Pt-Pd-Au-Be compound PtPd2Au3Be4 in Amm2, no. 38, (001)-oriented surface by an ML model of the study of adsorption in HSE06 (starting from r2SCAN's structures) => C adsorption energy (HSE06) 3.79 eV
O6Se(100) slab in Pnma, no. 62 by ML-r2SCAN => energy of hydrogen adsorption with the regularized-restored SCAN (r²SCAN) functional -0.66 eV
CaTh3N4 (calcium thorium nitride) in Cmmm, no. 65, (010)-oriented surface by ML-RPBE => RPBE-calculated oxygen adsorption energy ΔE_O* -1.72 eV
Ta3Zn3C in Fd-3m, (111) surface by ML-RPBE => RPBE-calculated sulfur adsorption energy ΔE_S* -3.27 eV